Machine-learning estimates, not calculations

Task: estimate the ML-r2SCAN+rVV10 result for rock-salt HgPo (100) on a hexagonal Ta₂AlC (0001) substrate.
Answer: interface separation energy 3.06 J/m^2

Task: estimate the ML-r2SCAN+rVV10 result for Fm-3m LaSe(100) on Pm-3m MgAg(110).
Answer: interface separation energy 1.06 J/m^2